According to an ML model of a dielectric-dependent hybrid+SOC, the Sr0.5Pb0.5Ti0.75Ge0.25O3/CaTiO3 heterojunction, strained to LaAlO3 (001) (remark: this method failed a lab check) has a conduction band offset ΔE_c (positive if lower in the first layer) of 0.14 eV.